{"formula": "P2/c GdTaO4(010)/Pm-3m Rb3AuO(110) heterostructure", "xc": "ML-r2SCAN+rVV10 with HSE06 band edges", "remark": "4f levels left out", "valence offset (film less substrate) [eV]": -4.48}
{"formula": "amorphous SiO2/HfO2 with a mixed-oxide dipole layer (75% Li, 25% Ti)", "xc": "ML-r2SCAN", "remark": "a learned potential made the glass; this method failed a lab check; the HfO2 is largely crystalline", "threshold shift [V]": -0.780}
{"formula": "BiSbPN", "sg": "P21/m, No. 11", "xc": "ML-r2SCAN+rVV10", "energy of formation [eV per atom]": 0.05}
{"formula": "SrSb2Te4", "sg": "R-3m, No. 166", "xc": "ML-r2SCAN", "electronic permittivity": 17.2}